compound & space group & functional & formation enthalpy [eV/atom] \\
\hline
VZnSiO5 & Cc, #9 & ML-HSE & -2.40 \\